Predictions of a model fitted to DFT for known or invented materials (not calculations)

| Compound | Space group | Functional | Result |
|---|---|---|---|
| TlW<sub>3</sub>C<sub>4</sub>(100) slab | Pm-3m | an ML model of the study of adsorption in HSE06 (starting from r²SCAN's structures) | HSE06 adsorption energy of OH 0.0 eV |
| Er<sub>2</sub>Mg<sub>2</sub>Ru(110) slab | I4/mmm | an ML model of the study of adsorption in HSE06+D4 (starting from r²SCAN's structures) | N adsorption energy (HSE06+D4) -1.6 eV |